Estimated by a model fitted to DFT

Q: What does estimated r2SCAN give for the N_Si–V_Si complex, q = 0 in SiC in F-43m (3C)?
A: The activation energy for migration is 5.66 eV.

Task: estimate the ML-estimated HSE06 result for the nearest-neighbour configuration of N at a site normally held by O and Na on the Hf sublattice in monoclinic HfO2 (remark: shallow levels aren't counted).
Answer: transition level above valence band (-1/-2) 2.71 eV

Q: What does ML-HSE06 give for a nearest-neighbor pair of a fluorine interstitial and a vacancy on the oxygen site in monoclinic ZrO2?
A: The energy gain upon v_O(0) + F_i(-1) → v_O–F_i(-1) is 0.75 eV.